Rb2LiScF6 in P21/m was studied in ML-r2SCAN, where its electron band mass equals 17.3 m₀.
Within ML-r2SCAN, Ba3Co(CTe)3 in P63/m (at 300 K) is found to have a monoisotopic lattice thermal conductivity of 1.47 W m-1 K-1.
Within ML-r2SCAN+rVV10 with HSE06 band edges, I4/mmm K2HgO2(001) on F-43m GaAs(110), fit 2 is found to have a valence band lineup (film measured from the substrate) of 0.51 eV.
Within ML-HSE06, MgVCoBrO2 in P23 is found to have a predicted electronic band gap of 2.59 eV.